According to ML-r2SCAN+rVV10, tetragonal AgGaS2(110) covered by rhombohedral InGaZnO4(11-20) (remark: this method failed a lab check) has a separation work of 1.01 J/m2.
At the ML-r2SCAN+rVV10 level, cubic HfN(100) covered by tetragonal MnPt(101) (remark: this method failed a lab check) shows a separation work of 2.74 J/m2.
According to ML-r2SCAN+rVV10, rhombohedral Sb2Te3(0001) covered by trigonal HfS2(0001), coincidence cell 2 (remark: this method failed a lab check) has a separation work of 0.24 J/m2.
According to ML-r2SCAN+rVV10, cubic BaO(100) covered by cubic Fe3Si(100) (remark: this method failed a lab check) has a separation work of 1.34 J/m2.
According to ML-r2SCAN+rVV10, orthorhombic AlGaN2(100) [wurtzite (11-20)] covered by hexagonal Li3P(0001) (remark: this method failed a lab check) has a separation work of 1.35 J/m2.
At the ML-r2SCAN+rVV10 level, Fm-3m YSe(100) on F-43m CdSe(110) (remark: this method failed a lab check) shows a separation work of 0.90 J/m2.
According to ML-r2SCAN+rVV10, Fm-3m Pd(100) on P21/c La2Si2O7(011) (remark: this method failed a lab check) has a separation work of 1.01 J/m2.
According to ML-r2SCAN+rVV10, cubic LaRh2(111) covered by orthorhombic PtSi(100) (remark: this method failed a lab check) has a separation work of 3.70 J/m2.
According to ML-r2SCAN+rVV10, monoclinic Bi2O3(11-1) covered by cubic TlCl(100) (remark: this method failed a lab check) has a separation work of 0.33 J/m2.
According to ML-r2SCAN+rVV10, rhombohedral LiRhO2(0001) covered by trigonal CaMg2As2(0001) (remark: this method failed a lab check) has a separation work of 1.26 J/m2.
According to ML-r2SCAN+rVV10, monoclinic PbTi3O7(001) covered by hexagonal WC(10-10), coincidence cell 4 (remark: this method failed a lab check) has a separation work of 1.11 J/m2.
At the ML-r2SCAN+rVV10 level, hexagonal YGa2(10-11) covered by tetragonal Pb2ZrTiO6(110) [perovskite (100)], coincidence cell 2 (remark: this method failed a lab check) shows a separation work of 1.55 J/m2.
At the ML-r2SCAN+rVV10 level, trigonal Sb2Te(0001) covered by cubic Co2MnSi(110) (remark: this method failed a lab check) shows a separation work of 1.50 J/m2.
According to ML-r2SCAN+rVV10, SiC(110) [F-43m] covered by tetragonal Ga2AsP(100) [zincblende (110)] (remark: this method failed a lab check) has a separation work of 2.19 J/m2.
At the ML-r2SCAN+rVV10 level, tetragonal MgAs4(100) covered by orthorhombic BaTiO3(010) (remark: this method failed a lab check) shows a separation work of 0.75 J/m2.
According to ML-r2SCAN+rVV10, Pnma ThS2(100) on R-3m NaInS2(10-14), fit 2 (remark: this method failed a lab check) has a separation work of 0.43 J/m2.